Rough figures, taken from calculations and perturbed at random

1. monoclinic HfO2 [P21/c], N on O's site next to S on O's site: approximate HSE06 (remark: a level of N_O–S_O may be missing) transition level above valence band (+1/-1) 2.38 eV
2. tetragonal hafnium silicate (HfSiO<sub>4</sub>) [I4<sub>1</sub>/amd, No. 141], defect pair of Al incorporated on the Si sublattice and an O vacancy: approximate HSE06 transition level above valence band (+2/+1) 0.47 eV
3. monoclinic HZO (HfZrO<sub>4</sub>) [Pc, No. 7], defect pair of La incorporated on the Hf sublattice and Ti incorporated on the Hf sublattice, an ordered alloy: approximate HSE06 transition level above valence band (-2/-3) 5.34 eV
4. zircon (ZrSiO<sub>4</sub>), defect pair of Al incorporated on the Si sublattice and Al incorporated on the Si sublattice: approximate HSE06 transition level above valence band (0/-2) 1.34 eV
5. MgO [Fm-3m], Ga on Mg's site next to a vacancy of Mg: approximate HSE06 transition level above valence band (0/-1) 0.95 eV
6. alpha-Al2O3 [R-3c], Y on Al's site next to Zn on Al's site: approximate HSE06 transition level above valence band (+1/0) 0.58 eV
7. tetragonal rutile tin dioxide, defect pair of Al incorporated on the Sn sublattice and Al incorporated on the Sn sublattice: approximate HSE06 transition level above valence band (-1/-2) 1.81 eV
8. wurtzite zinc oxide [P6<sub>3</sub>mc, No. 186], defect pair of Na incorporated on the Zn sublattice and Na incorporated on the Zn sublattice: approximate HSE06 transition level above valence band (-1/-2) 1.04 eV